- MgInCrS4 (Imma): ML-DFT-r2SCAN vibrational free energy (50 K) 42.6 meV/atom
- sodium uranium bromide (NaUBr<sub>5</sub>) (C2/c, no. 15): ML-r2SCAN+U shifted to the HSE06 gap direct absorption at 589 nm 0.0 per μm